Estimates, from a fitted model

# ML-estimated band gap [eV]; ML-estimated formation enthalpy [eV per atom]
LuCl0.51F2.49: 7.93 -4.01
RbTa2PSe10: 1.44 -0.63
NaK2NbS4: 3.04 -1.35
Si2As2Te2Se3: 1.27 -0.25
Nd3.8Tb0.2S3Br6 [C2/c]: 3.16 -2.30
RbSc(SiO3)2: 6.43 -3.26
B0.95Al0.05H3: 7.51 0.00
AgSn0.3Sb0.7Se2: 0.75 -0.26